Properties predicted by machine learning (not calculations):

ML-r²SCAN+rVV10 run on SnHgAg2Se4 [R3m, #160] finished: predicted VBM–CBM gap = 0.0 eV